| compound | symmetry | functional | R (below Eg) |
|---|---|---|---|
| Mg2(OH)3Cl | P21/m | ML-HSE06 | 0.0484 |
| HfTi2O6 | P42/mnm | ML-r²SCAN | 0.177 |